The following values are all machine-learning estimates of the named functional's results, rather than calculations or measurements. Some random noise has been added.

The table lists the ML-predicted DFT-HSE06 Eb (energy released on pairing) for neutral defects for a Be–Ni defect pair (Be_Ge–Ni_i) in zinc blende SiGe (F-43m, ordered mixed crystal) as 2.0 eV.
The predicted binding energy Eb for neutral pair from neutral constituents (positive if bound) for the Na_Ti-Au_i associate in rutile (TiO2), using ML-predicted DFT-HSE06, is 2.2 eV.
Property: binding energy (positive if they attract) (between neutral defects); system: Se at the N position paired with vanadium in an interstitial position in c-boron nitride; ML-predicted DFT-HSE06 value: -0.2 eV.
The short answer is that the ML-predicted DFT-HSE06 binding energy for the 1NN complex of the Ti_Mo substitutional defect with a single Fe adatom in MoSe2 monolayer (remark: all defects neutral) is about 1.74 eV.
For the Ta3Sn/Si(110) interface with substitutional In (remark: an idealized interface), ML-predicted DFT-r2SCAN gives the bulk-to-interface segregation energy as -1.6 eV.
Next is the vacancy–Hf complex (Va<sub>O</sub>–Hf<sub>i</sub>) in ceria (ceric oxide), where ML-predicted DFT-HSE06 puts the binding energy E<sub>b</sub> for neutral defects (> 0 is attractive) at 1.3 eV.
System: Te at a site normally held by Si at the buried interface of W (bcc)-covered SiGe(001) (remark: an idealized interface); functional: ML-predicted DFT-r2SCAN; segregation energy (dopant energy at the best interface site minus that inside the semiconductor): -1.5 eV.
Note that the ML-predicted DFT-HSE06 binding energy for neutral defects (energy cost of separating the pair) for the Sb-Zn pair (Sb_Si–Zn_i) in zinc blende Si0.5Ge0.5 (ordered alloy) is 0.2 eV.
In the ML-predicted r2SCAN+rVV10 description of the Cd(0001)-on-tetragonal zirconia-type ZrO2(101) interface carrying N at a dose of 9.9e14 cm^-2 (remark: this method failed a lab check: a work of adhesion's change between two substrates), the relaxed adhesion energy (work per area to split the interface, minimized over which surface keeps the impurity) is 0.4 J/m^2.
